Machine-learning estimates, not calculations

Crystal	Functional	Remark	Work of separation W_sep [J/m2]
tetragonal TiAl3(112) on top of rhombohedral BaGeF6(01-12)	ML-estimated r2SCAN+rVV10	this method failed a lab check: work of separation	0.68
cubic V3Si(110) on top of orthorhombic Bi2Al4O9(100)	ML-estimated r2SCAN+rVV10	this method failed a lab check: work of separation	2.32
cubic ScPt3(110) on top of rhombohedral PtCoO2(01-12)	ML-estimated r2SCAN+rVV10	-	2.57
monoclinic LaNbO4(110) on top of monoclinic As2Te3(100)	ML-estimated r2SCAN+rVV10	-	0.27